# A fitted model's guesses for materials that may not exist (not calculations)

When SrMg2Bi2 [I4/mmm] is calculated with ML-r²SCAN+rVV10, the bulk modulus is 35.0 GPa.
When ZrCr2 on c-BN(001) is calculated with ML-r²SCAN, the interface energy is 2.97 J/m².
We ran ML-HSE on a calcium-on-lithium substitution in LiPrO2 [P21/c] (remark: further charges may be stable; 4f levels left out) and found that its transition level above valence band (+1/0) is 4.61 eV.
We ran ML-r²SCAN+U on mercuric chromate [C2/c] and found that its hole mass is 2.23 m_e.
When FeRh5Ga4 [R-3m] is calculated with ML-r²SCAN, the plasma frequency is 3.36 eV.
When Nb on Ti's site in TiSnO3 [P21/m] is calculated with ML-r²SCAN+rVV10 with HSE06 band edges (remark: further charges may be stable), the transition level above valence band (0/-1) is 2.73 eV.
We ran ML-r²SCAN with HSE06's shift on amorphous Al46Si45K9 oxide (remark: a learned potential made the glass; this method failed a lab check) and found that its estimated Tauc gap is 6.26 eV.
We ran ML-r²SCAN on NiRhSi4 [R-3m] and found that its shear modulus is 52 GPa.
When CaGa4Rh2 [Cmcm] is calculated with ML-r²SCAN, the plasma frequency is 4.01 eV.
We ran ML-HSE06 + SOC on the In0.5Al0.5As0.9375Sb0.0625/MgS1−xTex (x = 0.625) heterojunction, pseudomorphic on In0.625Ga0.375As(001) (remark: this method failed a lab check) and found that its hole barrier from the first layer into the second is 0.60 eV.
When Rb5GaSe4 [P1] is calculated with ML-r²SCAN+rVV10, the mean lattice thermal conductivity with one isotope of each element at 300 K by the Boltzmann equation in r2SCAN is 0.320 W/(m K).
When In0.25Ga0.75As0.625Sb0.375/In0.125Ga0.875As0.375Sb0.625 on GaAs0.875Sb0.125(001) is calculated with ML-HSE06 + SOC (remark: this method failed a lab check), the hole barrier from the first layer into the second is -0.20 eV.
When a chromium-on-tellurium substitution in AgZn2InTe4 [I-42m] is calculated with ML-DD-RSH-CAM (remark: further charges may be stable), the transition level above valence band (0/-1) is 0.77 eV.
When Os2PoS3 [R-3] is calculated with ML-r²SCAN+rVV10, the bulk modulus is 160 GPa.
When amorphous Ti89Mg11 oxide is calculated with ML-r²SCAN with HSE06's shift (remark: a learned potential made the glass; this method failed a lab check), the estimated Tauc gap is 4.04 eV.
We ran ML-RPBE on the (11-22) surface of Ba3Sr3CoSb2 [P-62m] and found that its adsorption energy of O by RPBE is -2.24 eV.
When the (11-22) Th4AlCuSi4 surface [P-6m2] is calculated with an ML model of the study of adsorption in HSE06 (starting from r²SCAN's structures), the adsorption energy of H by HSE06 is -0.83 eV.
We ran ML-HSE on BaLa4Ti4O15 [P-3c1] and found that its electronic permittivity is 5.00.
We ran ML-r²SCAN+rVV10 on SrIn3Bi2 [C2/m] and found that its bulk modulus is 36.7 GPa.
When ordered Ga0.5Al1.5Se3 [P1] is calculated with ML-r²SCAN+rVV10, the bulk modulus is 36.6 GPa.
When GaLu4N5 [P63mc] is calculated with ML-r²SCAN+rVV10, the bulk modulus is 174 GPa.
We ran ML-r²SCAN on an isolated Ru impurity in fcc rhodium and found that its heat of solution from its element is 0.11 eV.
When the (112) ordered Al0.5Ga0.5Pt3 surface [P4/mmm] is calculated with ML-r²SCAN, the work function is 5.18 eV.
We ran ML-HSE06 + SOC on Hg0.3125Zn0.6875Te/CdTe on Hg0.625Mg0.375Te(001) (remark: this method failed a lab check) and found that its electron barrier from the first layer into the second is 0.18 eV.
We ran ML-DD-RSH-CAM on a vanadium self-interstitial in potassium metavanadate [Cm] (remark: further charges may be stable) and found that its transition level above valence band (+1/0) is 3.78 eV.
When N on O's site in BaLa2O4 [Fd-3m] is calculated with ML-HSE (remark: further charges may be stable), the transition level above valence band (0/-1) is 2.26 eV.
We ran ML-r²SCAN on Y3Ag on amorphous HfO2 (remark: a learned potential made the glass) and found that its unrelaxed work of separation is 3.73 J/m².
We ran ML-r²SCAN on the (201) NiTiN2 surface [Pna21] (from the bulk band edges) and found that its ionization potential is 4.41 eV.
When Cu on Zn's site in CaZn2As2 [P-3m1] is calculated with ML-r²SCAN with HSE06 band edges (remark: further charges may be stable), the transition level above valence band (0/-1) is 0.00 eV.
We ran ML-r²SCAN on a crystalline W3Nb/alumina stack (remark: a learned potential made the glass) and found that its unrelaxed work of separation is 2.69 J/m².
When the sodium antimonate/BiAlxSc1−xO3 (x = 0.25) heterojunction, pseudomorphic on Ca0.5Pb0.5SnO3(001) is calculated with an ML model of a dielectric-dependent hybrid + SOC (remark: this method failed a lab check), the hole barrier from the first layer into the second is -1.37 eV.
We ran ML-r²SCAN on Ba5OSe4 [I4] (evaluated at temperature T = 300 K) and found that its isotopically pure lattice thermal conductivity is 1.65 W/(m K).